{"formula": "Cu2OF2", "sg": "Fddd", "xc": "ML-hybrid DFT (HSE06)", "ε∞": 3.0}